Q: What does ML-r2SCAN+rVV10 give for rhombohedral NaGdSe2 in R-3m, No. 166?
A: The ΔE to next CB (same spin) is 0.46 eV.

Task: estimate the ML-r2SCAN+U result for monoclinic CuGeSiO5 in P21/m, No. 11.
Answer: ΔE to next CB (same spin) 0.01 eV